Estimates for ideal, clean interfaces

nickel (111) (Fm-3m) deposited on titanium (10-11) (P63/mmc) was studied in estimated r2SCAN+rVV10, where its work of separation equals 5.22 J/m².
Within estimated r2SCAN+rVV10, P-1 Bi4O7(010) on Fmmm Rb2P3(111) is found to have a work of separation of 0.83 J/m².
Within estimated r2SCAN+rVV10, the interface between lead (111) and titanium dioxide (110) (rutile structure) (remark: this method failed a lab check: a work of adhesion's change between two substrates) is found to have a work of separation of 0.73 J/m².
potassium (100) (Im-3m) deposited on lead sulfide (100) (Fm-3m) was studied in estimated r2SCAN+rVV10 (remark: this method failed a lab check: work of separation), where its work of separation equals 0.39 J/m².
lanthanum oxide (0001) (P-3m1) deposited on thallium bismuth telluride (0001) (R-3m) was studied in estimated r2SCAN+rVV10, where its work of separation equals 0.22 J/m².
Within estimated r2SCAN+rVV10, Sc3InN (110) (Pm-3m) deposited on iridium triarsenide (110) (Im-3) (remark: this method failed a lab check: work of separation) is found to have a work of separation of 3.03 J/m².
the interface between Al3Sc (111) and indium tantalate (010) (wolframite structure) was studied in estimated r2SCAN+rVV10 (remark: this method failed a lab check: a work of adhesion's change between two substrates), where its work of separation equals 2.02 J/m².
Within estimated r2SCAN+rVV10, lanthanum ferrite (100) (Pnma) deposited on aluminum antimonide (110) (F-43m) is found to have a work of separation of 1.2 J/m².
copper monotelluride (001) (Pmmn) deposited on zirconium diboride (0001) (P6/mmm) was studied in estimated r2SCAN+rVV10, where its work of separation equals 2.21 J/m².
Within estimated r2SCAN+rVV10, ZrMo2 (100) (Fd-3m) deposited on germanium selenide (100) (Pnma) (remark: this method failed a lab check: work of separation) is found to have a work of separation of 3.1 J/m².
Within estimated r2SCAN+rVV10, Mg3Nb6O11 (10-10) (P-3m1) deposited on molybdenum trioxide (100) (Pnma) is found to have a work of separation of 1.93 J/m².
trimolybdenum silicide (100) (Pm-3n) deposited on molybdenum dioxide (100) (P42/mnm) was studied in estimated r2SCAN+rVV10, where its work of separation equals 2.89 J/m².